Rough figures, taken from calculations and perturbed at random

compound & space group & case & theory & remark & result \\
\hline
HfO2 & Pca21 & Sc on Hf's site next to Ta on Hf's site & approximate DFT-HSE06 & - & association energy (Fermi energy at mid-gap, positive if bound) 0.3 eV \\
α-Al2O3 & R-3c & F on O's site next to Ti on Al's site & approximate DFT-HSE06 & - & association energy ((F(O)-Ti(Al))• formed from F(O)• + Ti(Al)×, positive if bound) 0.15 eV \\
4H-SiC & P6₃mc, #186 & B(C)–Sc(Si) & approximate DFT-HSE06 & B_C–Sc_Si(+3) can rearrange into a lower defect; B_C–Sc_Si(+3) has rearranged away from the named sites; B_C–Sc_Si can rearrange into a lower defect & E(3+/0) - E_VBM 0.11 eV \\